Within ML-r²SCAN+rVV10, 1L-ZrSe₃ supported on Os(0001) is found to have a work of separation without relaxation of 2.15 J/m2.